{"formula": "monoclinic Na6Li2Bi20Te3S", "sg": "C2", "xc": "ML-r2SCAN", "rms Fermi velocity [×10⁵ m/s]": 3.6}